Estimated by a model fitted to DFT

## rhombohedral BaTiO₃ (112̄0) deposited on tetragonal SrAu₂O₄ (110)
estimated r²SCAN+rVV10 results
work of separation: 1.5 J/m²

## orthorhombic PdSi (101) deposited on hexagonal InGaO₃ (0001)
estimated r²SCAN+rVV10 results
remark: this method failed a lab check: work of separation
work of separation: 1.2 J/m²

## Re(0001) on LaOBr(001) (matlockite structure)
estimated r²SCAN+rVV10 results
remark: this method failed a lab check: a work of adhesion's change between two substrates
work of separation: 0.5 J/m²

## hexagonal GaN (112̄0) deposited on rhombohedral Al₆Ge₅ (101̄1)
estimated r²SCAN+rVV10 results
work of separation: 2.2 J/m²

## Mg(0001) on LiGaO2(010) (β-NaFeO2 structure)
estimated r²SCAN+rVV10 results
remark: this method failed a lab check: a work of adhesion's change between two substrates
work of separation: 1.4 J/m²

## orthorhombic Y₃Ge₅ (001) deposited on orthorhombic YGe₃ (010)
estimated r²SCAN+rVV10 results
work of separation: 2.2 J/m²

## ε-Cu₁₅Si₄ (100) deposited on cubic ZrRu (100)
estimated r²SCAN+rVV10 results
work of separation: 4 J/m²

## rhombohedral MgB₉N (0001) deposited on hexagonal BeO (0001)A
estimated r²SCAN+rVV10 results
work of separation: 2.9 J/m²